Estimated by a model fitted to DFT

Within estimated r2SCAN+rVV10, a film of V(110) on andalusite-structured Al2SiO5(001) (remark: this method failed a lab check: a work of adhesion's change between two substrates) is found to have an ideal work of separation of 1.83 J m⁻².

Within estimated r2SCAN+rVV10, the Ti3Al(0001)/SnS2(0001) interface (remark: this method failed a lab check: work of separation) is found to have an ideal work of separation of 3.21 J m⁻².

the Dy2O3(110)/trigonal La2O3(01-11) interface was studied in estimated r2SCAN+rVV10, where its ideal work of separation equals 1.43 J m⁻².

Within estimated r2SCAN+rVV10, the NaI(110)/Cs2HgO2(001) interface is found to have an ideal work of separation of 0.28 J m⁻².

Within estimated r2SCAN+rVV10, the Sb2Te(0001)/PdAs2(111) interface is found to have an ideal work of separation of 1.06 J m⁻².

Within estimated r2SCAN+rVV10, Pm-3m NdHg(111) on Fm-3m Co2MnSi(111) is found to have an ideal work of separation of 3.29 J m⁻².

R-3c Al2O3(01-12) on P213 RuSi(110) was studied in estimated r2SCAN+rVV10, where its ideal work of separation equals 1.15 J m⁻².

a film of Sr(111) on scheelite-structured CaMoO4(112) was studied in estimated r2SCAN+rVV10 (remark: this method failed a lab check: a work of adhesion's change between two substrates), where its ideal work of separation equals 1.22 J m⁻².

the PtIn2(110)/ZrSiS(001) interface was studied in estimated r2SCAN+rVV10, where its ideal work of separation equals 0.71 J m⁻².

Within estimated r2SCAN+rVV10, the TaAs(001)/FeNi3(111) interface is found to have an ideal work of separation of 4.71 J m⁻².

the Pd7Se4(110)/Ta2C(0001) interface was studied in estimated r2SCAN+rVV10, where its ideal work of separation equals 3.99 J m⁻².

the ZrSi(010)/Sr2TiO4(110) interface was studied in estimated r2SCAN+rVV10 (remark: this method failed a lab check: work of separation), where its ideal work of separation equals 0.98 J m⁻².

Within estimated r2SCAN+rVV10, the BAs(100)/Li2ZrF6(10-10) interface is found to have an ideal work of separation of 0.53 J m⁻².

Within estimated r2SCAN+rVV10, a film of Cu(111) on Si-terminated 312 MAX-structured Ti3SiC2(0001) (remark: this method has passed no lab check, and failed one on pairs that react) is found to have an ideal work of separation of 3.37 J m⁻².

Im-3m Li(110) on Im-3m W(110) was studied in estimated r2SCAN+rVV10, where its ideal work of separation equals 2.38 J m⁻².

a film of Sc(0001) on fluorite-structured CeO2(110) was studied in estimated r2SCAN+rVV10 (remark: this method failed a lab check: a work of adhesion's change between two substrates), where its ideal work of separation equals 4.03 J m⁻².

the PrH2(111)/PtSn(10-10) interface was studied in estimated r2SCAN+rVV10, where its ideal work of separation equals 1.44 J m⁻².

Within estimated r2SCAN+rVV10, the cubic TaN(100)/RbLaS2(10-14) interface (remark: this method failed a lab check: work of separation) is found to have an ideal work of separation of 0.86 J m⁻².

Fm-3m Al(111) on Fm-3m Li3Sb(100) was studied in estimated r2SCAN+rVV10 (remark: this method failed a lab check: work of separation), where its ideal work of separation equals 0.81 J m⁻².

Within estimated r2SCAN+rVV10, the TiNiSn(110)/trigonal SiO2(10-11) interface is found to have an ideal work of separation of 2.38 J m⁻².

Within estimated r2SCAN+rVV10, the CuAu(101)/Zr(10-11) interface is found to have an ideal work of separation of 3.52 J m⁻².

Im-3m W(110) on P63/mmc LiNbO2(0001) was studied in estimated r2SCAN+rVV10 (remark: this method failed a lab check: work of separation), where its ideal work of separation equals 0.88 J m⁻².

P4/mmm NbIr(110) on R-3m Pt2Te3(0001) was studied in estimated r2SCAN+rVV10, where its ideal work of separation equals 2.15 J m⁻².

the Zr2InN(0001)/V3Si(100) interface was studied in estimated r2SCAN+rVV10, where its ideal work of separation equals 4.16 J m⁻².

the Zr5Te4(100)/Ca(110) interface was studied in estimated r2SCAN+rVV10, where its ideal work of separation equals 1.12 J m⁻².

Within estimated r2SCAN+rVV10, Pm-3m LuPd(100) on Im-3m Na(100) is found to have an ideal work of separation of 1.37 J m⁻².

Within estimated r2SCAN+rVV10, the Pb(100)/CoSi2(110) interface is found to have an ideal work of separation of 1.61 J m⁻².

Within estimated r2SCAN+rVV10, the NbTe4(111)/PdSb2(111) interface is found to have an ideal work of separation of 1.6 J m⁻².

I41/amd Sn(110) on C2/c CaGa4O7(100) was studied in estimated r2SCAN+rVV10 (remark: this method failed a lab check: work of separation), where its ideal work of separation equals 1.13 J m⁻².

Within estimated r2SCAN+rVV10, the CaAg(111)/TiSi2(111) [Fddd] interface is found to have an ideal work of separation of 1.84 J m⁻².

the V8N(110)/TiRe(100) interface was studied in estimated r2SCAN+rVV10, where its ideal work of separation equals 7.1 J m⁻².

Within estimated r2SCAN+rVV10, the ScS(100)/BiOF(001) interface (remark: this method failed a lab check: work of separation) is found to have an ideal work of separation of 1.36 J m⁻².